Machine-learning estimates, not calculations

Calculations on Cr3C2(100) [Pnma] with a Nb2C(011) [Pnma] overlayer with estimated r2SCAN+rVV10 yield a work per unit area to separate the interface into two free surfaces of 4.48 J m⁻². With estimated r2SCAN+rVV10, we obtain for I4/mmm Pt2Si(100) on Fm-3m TaN(100) a work per unit area to separate the interface into two free surfaces of 2.56 J m⁻². Calculations on Nb2AlC(10-10) [P6_3/mmc] with a NbRu(101) [P4/mmm] overlayer with estimated r2SCAN+rVV10 yield a work per unit area to separate the interface into two free surfaces of 3.71 J m⁻². Calculations on Ni(001) on B-type pentoxide-type Ta2O5(100) with estimated r2SCAN+rVV10 (remark: this method failed a lab check: a work of adhesion's change between two substrates) yield a reversible work per unit area to separate the interface into two free surfaces of 1.44 J m⁻². Calculations on WSe2(0001) [P6_3/mmc] with a Li2PdO2(001) [Immm] overlayer with estimated r2SCAN+rVV10 yield a work per unit area to separate the interface into two free surfaces of 0.32 J m⁻². With estimated r2SCAN+rVV10, we obtain for GdGaO3(100) [Pnma] with a SrN2O6(100) [Pa-3] overlayer a work per unit area to separate the interface into two free surfaces of 0.98 J m⁻². With estimated r2SCAN+rVV10, we obtain for TmTl(111) [Pm-3m] with a Nb2Se(100) [C2/m] overlayer a work per unit area to separate the interface into two free surfaces of 1.84 J m⁻². With estimated r2SCAN+rVV10, we obtain for AgGaTe2(101) [I-42d] with a TaP(101) [I4_1md] overlayer (remark: this method failed a lab check: work of separation) a work per unit area to separate the interface into two free surfaces of 1.56 J m⁻². With estimated r2SCAN+rVV10, we obtain for CdZnTe2(100) [P-4m2] [zincblende (110)] with a LaTe(100) [Fm-3m] overlayer (remark: this method failed a lab check: work of separation) a work per unit area to separate the interface into two free surfaces of 0.76 J m⁻². Calculations on Fd-3m YPt2(110) on P21/c LaTaO4(100) with estimated r2SCAN+rVV10 (remark: this method failed a lab check: work of separation) yield a work per unit area to separate the interface into two free surfaces of 1.5 J m⁻². Calculations on NbP(001) [I4_1md] with a ScSe(100) [Fm-3m] overlayer with estimated r2SCAN+rVV10 yield a work per unit area to separate the interface into two free surfaces of 2.06 J m⁻². With estimated r2SCAN+rVV10, we obtain for HfGeO4(001) [I4_1/a] with a SrPd5(10-10) [P6/mmm] overlayer (remark: this method failed a lab check: work of separation) a work per unit area to separate the interface into two free surfaces of 1.29 J m⁻².